tetragonal SnNi4Sr2Sb3 [P-4m2] by ML-r2SCAN meta-GGA => volume-normalised absorption cross-section of a small spherical particle in water over 700–1350 nm 8.7 μm²/μm³
rhombohedral In3Cu8Y [R3m] by ML-r2SCAN meta-GGA => volume-normalised absorption cross-section of a small spherical particle in water over 700–1350 nm 2.82 μm²/μm³